Surrogate-model predictions

* ZrMo2(111) on TaSi2(10-10): ML-predicted r²SCAN+rVV10 work per unit area to separate the interface into two free surfaces 5 J m⁻²
* Ti(0001) on Ir3Si(110): ML-predicted r²SCAN+rVV10 work per unit area to separate the interface into two free surfaces 7 J m⁻²
* Li2O(111) on GaAs(110): ML-predicted r²SCAN+rVV10 work per unit area to separate the interface into two free surfaces 0.3 J m⁻²
* MgBr2(0001) on AgInO2(11-20): ML-predicted r²SCAN+rVV10 work per unit area to separate the interface into two free surfaces 0.3 J m⁻²
* Pm-3m HoTl(111) on P4/mmm TaRu(101): ML-predicted r²SCAN+rVV10 work per unit area to separate the interface into two free surfaces 3 J m⁻²
* Fe(100) on NaF(100): ML-predicted r²SCAN+rVV10 (remark: this method failed a lab check: work of separation) work per unit area to separate the interface into two free surfaces 0.2 J m⁻²
* P-6m2 WC(11-20) on Pm-3m NdB6(111): ML-predicted r²SCAN+rVV10 work per unit area to separate the interface into two free surfaces 3.4 J m⁻²
* ScSe(100) on LaSF(001): ML-predicted r²SCAN+rVV10 (remark: this method failed a lab check: work of separation) work per unit area to separate the interface into two free surfaces 1.6 J m⁻²
* Bi2Ir2O7(111) on RbN3(100): ML-predicted r²SCAN+rVV10 (remark: this method failed a lab check: work of separation) work per unit area to separate the interface into two free surfaces 0.6 J m⁻²
* CaP(10-10) on orthorhombic BaTiO3(010): ML-predicted r²SCAN+rVV10 work per unit area to separate the interface into two free surfaces 1.3 J m⁻²
* TiRu(111) on Ti2GaN(0001): ML-predicted r²SCAN+rVV10 work per unit area to separate the interface into two free surfaces 4.7 J m⁻²
* Ti3AlN(100) on Hf5Te4(110): ML-predicted r²SCAN+rVV10 work per unit area to separate the interface into two free surfaces 1.6 J m⁻²
* C2/m Ni3Sn4(001) on Fm-3m MgS(100): ML-predicted r²SCAN+rVV10 (remark: this method failed a lab check: work of separation) work per unit area to separate the interface into two free surfaces 0.5 J m⁻²
* LaS(100) on Pd2Si(11-21): ML-predicted r²SCAN+rVV10 work per unit area to separate the interface into two free surfaces 1.8 J m⁻²
* Pt(001) on KBr(001) (rock salt structure): ML-predicted r²SCAN+rVV10 (remark: this method failed a lab check: a work of adhesion's change between two substrates) reversible work per unit area to separate the interface into two free surfaces 0.7 J m⁻²
* Pm-3m NiAl(110) on P63/mmc Lu(10-10): ML-predicted r²SCAN+rVV10 work per unit area to separate the interface into two free surfaces 3.1 J m⁻²
* V3B4(110) on BeO(10-10): ML-predicted r²SCAN+rVV10 (remark: this method failed a lab check: work of separation) work per unit area to separate the interface into two free surfaces 1.2 J m⁻²
* Pnma ZrGe(001) on Pnma ZrPtGe(001): ML-predicted r²SCAN+rVV10 work per unit area to separate the interface into two free surfaces 2.9 J m⁻²
* TiTe2(0001) on Ca4As2O(001): ML-predicted r²SCAN+rVV10 (remark: this method failed a lab check: work of separation) work per unit area to separate the interface into two free surfaces 0.5 J m⁻²
* AgCuS(001) on CaF2(111): ML-predicted r²SCAN+rVV10 work per unit area to separate the interface into two free surfaces 0.4 J m⁻²
* Pnma NdRhO3(001) on P-3m1 La2O2S(01-11): ML-predicted r²SCAN+rVV10 work per unit area to separate the interface into two free surfaces 1.3 J m⁻²
* YAg(110) on Nb3Si(100): ML-predicted r²SCAN+rVV10 work per unit area to separate the interface into two free surfaces 2.8 J m⁻²
* Pd2B(101) on AlGaAs2(100) [zincblende (110)]: ML-predicted r²SCAN+rVV10 (remark: this method failed a lab check: work of separation) work per unit area to separate the interface into two free surfaces 1.6 J m⁻²
* P-3m1 Zr5Te6(10-11) on I4/mmm K2UO4(001): ML-predicted r²SCAN+rVV10 (remark: this method failed a lab check: work of separation) work per unit area to separate the interface into two free surfaces 0.4 J m⁻²